A fitted model's guesses for real and hypothetical materials (not first-principles results):

Calculations on the (100) surface of NaWIrO4 (Amm2) with ML-r²SCAN yield an adsorption energy of CO by r2SCAN of -1.35 eV.

With ML-r²SCAN+rVV10 with HSE06 band edges, we obtain for P63/mmc Mg(0001) on P63/mmc YCuO2(11-20) (remark: this method failed a lab check) an electron barrier of 1.24 eV.

Calculations on trigonal CoTh$_2$O$_4$ (P$\bar{3}$m1, no. 164) with ML-r²SCAN yield a formation energy of -3.18 eV per atom.

Calculations on Y9MgTaTe5O32 (P2) (temperature: 300) with ML-r²SCAN yield a mean lattice thermal conductivity with one isotope of each element at 300 K by the Boltzmann equation in r2SCAN of 4.3 W/(m K).

Calculations on orthorhombic sodium tetrathiotantalate (Na$_3$TaS$_4$) (Pmn2$_1$, no. 31) with ML-HSE06 yield an estimated band gap of 3.92 eV.

With ML-r²SCAN+rVV10, we obtain for the monoclinic Sr$_2$ZnSbAs$_3$ (711) surface (C2, no. 5) a surface energy of 0.66 J/m².

With ML-HSE06 with spin–orbit coupling, we obtain for GaAs$_{1-x}$P$_x$ (x = 0.0625)/AlAs$_{0.4375}$P$_{0.3125}$Sb$_{0.25}$ on In$_{0.5}$Ga$_{0.5}$P(001) (remark: this method failed a lab check) an electron barrier from the first layer into the second of -0.02 eV.

Calculations on C19H14NP (P-1) with ML-HSE06 yield an estimated band gap of 3.67 eV.

Calculations on monoclinic BaEuAsBr (P2$_1$/c, no. 14) with ML-HSE06 yield an estimated band gap of 1.26 eV.

With ML-r²SCAN+rVV10 with HSE06 band edges, we obtain for Cd(0001) deposited on NaTaO$_3$(120) (orthorhombic perovskite structure) an electron barrier of -0.10 eV.

Calculations on orthorhombic CaMg$_5$In$_6$ (Immm, no. 71) with ML-r²SCAN yield a formation energy of -0.21 eV per atom.

Calculations on the orthorhombic Sr$_4$CuAu$_3$ (103) surface (Pmm2, no. 25) with ML-RPBE yield an adsorption energy of CO by RPBE of -0.60 eV.

Calculations on the cubic LaTe(100)/orthorhombic BiCuS$_2$(001) interface with ML-r²SCAN+rVV10 with HSE06 band edges (remark: this method failed a lab check) yield an electron barrier of -0.01 eV.

With ML-r²SCAN+rVV10, we obtain for orthorhombic Pb$_2$Sn$_2$S$_5$ (Cmc2$_1$, no. 36) a hole mass of 0.74 m_e.

Calculations on tetragonal Sr$_2$LuCu$_2$NbO$_8$ (I4/mcm, no. 140) with ML-r²SCAN+U yield an estimated band gap of 1.18 eV.

Calculations on the cubic ScAs(100)/orthorhombic CaSnO$_3$(010) interface with ML-r²SCAN+rVV10 with HSE06 band edges (remark: this method failed a lab check) yield an electron barrier of 0.65 eV.

With ML-r²SCAN+U and HSE06, we obtain for rhombohedral CsVNiP$_2$O$_9$ (R3m, no. 160) a static dielectric constant of 10.4.

With ML-r²SCAN, we obtain for La and Al on each other's sites in Al3LaRh8 (R3m) (charge: 0) an energy to exchange two nearby atoms of 1.33 eV.

With ML-r²SCAN, we obtain for amorphous Al$_2$O$_3$-SiO$_2$-CaO (molar ratio 66.7:21.7:11.7) (remark: a learned potential made the glass) a static dielectric constant of 8.2.

Calculations on the (0001) surface of Bi2TeS2 (R-3m) with ML-r²SCAN+D4 yield an ionization energy of 6.30 eV.

With ML-HSE06 with spin–orbit coupling, we obtain for InAs/In$_{0.75}$Al$_{0.0625}$Ga$_{0.1875}$As on InP(001) (remark: this method failed a lab check) an electron barrier from the first layer into the second of 0.13 eV.

Calculations on orthorhombic K$_2$LiInAs$_2$ (Cmce, no. 64) with an ML model of an optimally tuned hybrid with spin-orbit coupling yield an estimated band gap of 1.66 eV.

With ML-r²SCAN, we obtain for Sc5Co2Zn (I4/mcm) a formation energy of -0.19 eV per atom.

With ML-r²SCAN, we obtain for an Ag$_3$Ta gate on a-Al$_2$O$_3$ (remark: a learned potential made the glass) a unrelaxed work of separation of 0.67 J/m².

With ML-r²SCAN+rVV10, we obtain for monolayer PdSe2 on NbSe2 a unrelaxed work of separation of 0.30 J/m².

Calculations on rhombohedral BiI$_3$(0001) deposited on rhombohedral GaF$_3$(01$\bar{1}$2) with ML-r²SCAN+rVV10 with HSE06 band edges yield a valence offset (film less substrate) of 5.99 eV.

With ML-r²SCAN, we obtain for Cr3SnMo37P7 (P-6m2) a shear modulus of 115 GPa.

With ML-r²SCAN+rVV10, we obtain for a bilayer of V$_2$NiSe$_4$ (remark: this method failed a lab check) a work of separation of 0.375 J/m².

Calculations on amorphous Ta94Y6 oxide with ML-r²SCAN+rVV10 (remark: a learned potential made the glass) yield a density of 7.42 g/cm³.

With ML-r²SCAN+rVV10 with HSE06 band edges, we obtain for orthorhombic Sr$_2$Sn(100) deposited on tetragonal InGaP$_2$(100) [zincblende (110)] a valence offset (film less substrate) of 0.68 eV.

Calculations on β-Al$_{0.75}$In$_{0.5}$Ga$_{0.75}$O$_3$/β-Al$_{1.5}$In$_{0.25}$Ga$_{0.25}$O$_3$ on β-Ga$_2$O$_3$(010) with an ML model of a dielectric-dependent hybrid with spin–orbit coupling (remark: this method failed a lab check) yield a hole barrier from the first layer into the second of 0.23 eV.

Calculations on Mg on Ga's site in InGa2N3 (Cmc21) with ML-r²SCAN with HSE06 band edges (remark: further charges may be stable) yield a transition level above valence band (0/-1) of 0.18 eV.